Estimates, from a fitted model

Columns: ML-estimated atomic volume [Å³]; ML-estimated thermal conductivity [W/(m K)]
Cr2Fe3Ge3O12 (space group Ia-3d) 10.5 4.20
BaCdV2O7 14.7 1.62
LaAl4Pt 19.2 22.2
CuTiSe4 21 1.40
Nb3IO7 15.7 2.42
Ag2Zr9Ni14 15.0 9.4
KTmHgTe3 (space group Cmcm) 33 0.61
YMoS4F 22 1.85
K2Zr3Ge3N2O10 15.1 2.60
V0.98Fe0.02O2 10.2 3.37
Zr4Ge5S16N8Cl8 24 2.11
Cs10K3Be3Si2P9 32 0.75
Pr3Si2O8F 13.3 1.86
RbEuPS3 27 1.12
Ga2Se2S 24 1.93
KN 22 2.68
AsCoH3BrNF6 13.3 1.05
As4Nb5Ni4 14.5 5.7
Rb2HgCl2Br2 35 0.497
CeVGe2 19.5 3.19
IrAs3N2Cl13 (space group P2_1) 27 1.00
Ho4Ca3Cu3O12 (space group I4/mcm) 12.5 3.05
Ag6SnPSe8 (space group P63mc) 25 0.319
Sr3Ge2O4 (space group P2_1/c) 18.2 1.67
GdY3Tm4O12 14.2 2.94
Y2B5Ag14 15.5 35.0
Cu2S3 17.4 10.5
DyFe5Ga7 (space group I4/mmm) 14.6 10.3
MgZrS3 (space group Pnma) 20 1.89
CsTa3LiCl9 (space group P-1) 24 0.90
YGeBiO5 13.8 2.01
CsHo2Cu3S5 21 0.91